Estimates, from a fitted model

Columns: ML-estimated Knoop hardness [HV]; ML-estimated highest Γ-point phonon frequency [cm-1]; ML-estimated volume per atom [Å^3]; ML-estimated Young's modulus E [gigapascals]; ML-estimated linear thermal expansion coefficient [ppm/°C]
ordered Hf0.5Ti0.5Ta0.5Nb0.5C2 | 2989 712 11.23 494 7.7
Cd6 Ni1 Se2 | 147 193 22.4 56 16.9
Ti0.08V0.92N | 1524 533 9.01 376 8.7
Al5 O12 Sm3 | 1564 859 11.13 262 7.4
Fe4SiTe4 (P63mc) | 328 416 21.4 54 15.2
Ta17Si31 | 1470 414 14.49 365 8.3
Ge2 Li2 Tm1 | 356 384 17.86 97 18.1
Ge1 Na1 S7 Y3 | 480 422 20.6 81 12.5
GdCo4.79Ni0.21 | 403 311 14.11 149 11.3
Si1 Sr1 Zn1 | 391 307 24.2 92 14.6
GdFe1.95Yb0.05 | 494 269 16.96 113 11.8
Pd3 Zn1 | 244 215 14.46 140 13.5
Br1 O1 Rb3 | 83 221 32.2 26.4 28.2
As1 Ni1 Pt1 | 302 258 13.81 105 12.7
As2 Fe1 S4 | 152 409 20.5 45.9 15.0
B10 Ir1 Y2 | 2670 1071 9.80 369 6.5